Machine-learning estimates, not calculations

Calculations on Y2C3 (100) (I-43d) on a ScSb (100) (Fm-3m) substrate with estimated r2SCAN+rVV10 yield an interface separation energy of 1.6 J/m².
Calculations on Tc (0001) (P63/mmc) on an YB6 (110) (Pm-3m) substrate with estimated r2SCAN+rVV10 yield an interface separation energy of 3.7 J/m².
With estimated r2SCAN+rVV10, we obtain for MnPd (001) (P4/mmm) on an Y2BiO2 (001) (I4/mmm) substrate an interface separation energy of 3 J/m².
Calculations on R-3m Sb(01-15) on Fm-3m K2Pt(110) with estimated r2SCAN+rVV10 (remark: this method failed a lab check: work of separation) yield an interface separation energy of 0.9 J/m².
Calculations on Li2O (111) (Fm-3m) on a HfS2 (0001) (P-3m1) substrate with estimated r2SCAN+rVV10 yield an interface separation energy of 0.4 J/m².
With estimated r2SCAN+rVV10, we obtain for W (110) (Im-3m) on a CoSb3 (110) (Im-3) substrate (remark: this method failed a lab check: work of separation) an interface separation energy of 3.3 J/m².
Calculations on Pd2B (101) (Pnnm) on a Rh2O3 (100) (Pbcn) substrate with estimated r2SCAN+rVV10 (remark: this method failed a lab check: work of separation) yield an interface separation energy of 2.6 J/m².
Calculations on Im-3m Cs(100) on Imma BaPbO3(121) with estimated r2SCAN+rVV10 (remark: this method failed a lab check: work of separation) yield an interface separation energy of 1.6 J/m².
With estimated r2SCAN+rVV10, we obtain for GaN (10-10) (P63mc) on a RbSmO2 (10-14) (R-3m) substrate an interface separation energy of 1 J/m².
With estimated r2SCAN+rVV10, we obtain for Pnma HfSi(110) on Fm-3m NaF(100) (remark: this method failed a lab check: work of separation) an interface separation energy of 0.7 J/m².
Calculations on zircon-structured ZrSiO4 (101) with a Ru (0001) overlayer with estimated r2SCAN+rVV10 (remark: this method failed a lab check: a work of adhesion's change between two substrates) yield a work of interfacial separation per unit area of 1.4 J/m².
Calculations on Ca (100) (Fm-3m) on a NiSb2 (101) (Pnnm) substrate with estimated r2SCAN+rVV10 yield an interface separation energy of 1.8 J/m².